ML estimates (not calculations):

Q: What does ML-r2SCAN with HSE06 band edges give for O-site F in monoclinic SrAl2O4 (growth conditions giving the lowest defect formation energy) (remark: further charges may be stable)?
A: The formation energy (EF = Eg/2) is -0.13 eV.

Q: What does ML-r2SCAN+rVV10 with HSE06 band edges give for tetragonal BaTiO3(110) grown on CaCN2(11-20)?
A: The valence-band offset (film minus the substrate) is -1.13 eV.